# Values estimated by a neural network (not calculations)

With ML-r²SCAN+rVV10, we obtain for Ag(110)/Ta2B(101) (remark: this method failed a lab check) a W_sep of 3.01 J/m2.
Calculations on Pm-3m NiAl(111) on Fm-3m InTe(111) with ML-r²SCAN+rVV10 (remark: this method failed a lab check) yield a W_sep of 2.02 J/m2.
Calculations on ZrH2(112)/orthorhombic BiVO4(010) with ML-r²SCAN+rVV10 (remark: this method failed a lab check) yield a W_sep of 1.74 J/m2.
Calculations on cubic SrZrO3(100)/AlGa3N4(010) [wurtzite (11-20)] with ML-r²SCAN+rVV10 (remark: this method failed a lab check) yield a W_sep of 2.49 J/m2.
Calculations on Zr(10-11)/Li2Se(111) with ML-r²SCAN+rVV10 (remark: this method failed a lab check) yield a W_sep of 0.84 J/m2.
With ML-r²SCAN+rVV10, we obtain for CdZnTe2(100) [zincblende (110)]/ScAl3N4(010) [wurtzite (11-20)] (remark: this method failed a lab check) a W_sep of 0.66 J/m2.
Calculations on NiSb(10-10)/Ag(100) with ML-r²SCAN+rVV10 (remark: this method failed a lab check) yield a W_sep of 1.56 J/m2.
Calculations on MoSi2(110)/AlInP2(100) [zincblende (110)] with ML-r²SCAN+rVV10 (remark: this method failed a lab check) yield a W_sep of 1.69 J/m2.
Calculations on Nb3B4(001)/AlInP2(100) [zincblende (110)] with ML-r²SCAN+rVV10 (remark: this method failed a lab check) yield a W_sep of 2.90 J/m2.
With ML-r²SCAN+rVV10, we obtain for Mo3Te4(10-11)/trigonal SiO2(10-10) (remark: this method failed a lab check) a W_sep of 1.05 J/m2.
Calculations on ZnSnP2(110)/MgAs4(100) with ML-r²SCAN+rVV10 (remark: this method failed a lab check) yield a W_sep of 0.75 J/m2.
Calculations on HfS2(0001)/tetragonal HfO2(001) with ML-r²SCAN+rVV10 (remark: this method failed a lab check) yield a W_sep of 0.35 J/m2.
Calculations on SnO2(100)/Al4C3(0001) with ML-r²SCAN+rVV10 (remark: this method failed a lab check) yield a W_sep of 1.19 J/m2.
Calculations on ZnSe(110)/ZnO(10-10) with ML-r²SCAN+rVV10 (remark: this method failed a lab check) yield a W_sep of 0.77 J/m2.
With ML-r²SCAN+rVV10, we obtain for Cu3Au(111)/K2PtCl6(110) (remark: this method failed a lab check) a W_sep of 0.68 J/m2.
Calculations on In(001)/NbPd3(001) with ML-r²SCAN+rVV10 (remark: this method failed a lab check) yield a W_sep of 3.01 J/m2.
With ML-r²SCAN+rVV10, we obtain for HgCdO2(11-1)/CdTe(100) (remark: this method failed a lab check) a W_sep of 0.59 J/m2.
With ML-r²SCAN+rVV10, we obtain for BaAu2P4(001)/InBi(102) (remark: this method failed a lab check) a W_sep of 0.86 J/m2.
With ML-r²SCAN+rVV10, we obtain for LuVO4(100)/Fe(110) (remark: this method failed a lab check) a W_sep of 1.77 J/m2.
Calculations on PdCoO2(0001)/AlP(110) with ML-r²SCAN+rVV10 (remark: this method failed a lab check) yield a W_sep of 3.62 J/m2.
Calculations on Ti2AlN(0001)/BaMg2Bi2(10-11) with ML-r²SCAN+rVV10 (remark: this method failed a lab check) yield a W_sep of 1.77 J/m2.
With ML-r²SCAN+rVV10, we obtain for AlPO4(0001)/Cu3NbSe4(100) (remark: this method failed a lab check) a W_sep of 0.93 J/m2.
With ML-r²SCAN+rVV10, we obtain for Cu(111)/HfSe2(0001) (remark: this method failed a lab check) a W_sep of 0.86 J/m2.
Calculations on Au(110)/BaH2(001), fit 3 with ML-r²SCAN+rVV10 (remark: this method failed a lab check) yield a W_sep of 1.52 J/m2.